Machine-learning estimates (not first-principles results).

We ran ML-DFT-r2SCAN on NaOsO2F2 [No. 14] and found that its ΔHf is -1.91 eV atom⁻¹.
We ran ML-r²SCAN+rVV10 on the (105) surface of Ti3V2 [No. 139] and found that its work function is 4.40 eV.